Surrogate-model predictions

Compound  Symmetry  System  Theory  Remark  Result
monoclinic Ga2O3  -  N_i-K_Ga complex  surrogate HSE06 hybrid DFT  shallow levels aren't counted  (2+/+) defect level below the bottom of the conduction band 3.46 eV
cubic Sc2O3  #206  Ge_Sc-Ca_Sc complex  surrogate HSE06 hybrid DFT  shallow levels aren't counted  (+/0) defect level above the top of the valence band 0.62 eV
zinc-blende AlAs  -  Be_i-Al_As complex  estimated HSE06 hybrid DFT  shallow levels aren't counted  (+/0) defect level above the top of the valence band 0.77 eV
baddeleyite-type HfO2  -  Sr_Hf-P_Hf complex  estimated HSE06 hybrid DFT  shallow levels aren't counted  (3-/5-) defect level above the top of the valence band 5.54 eV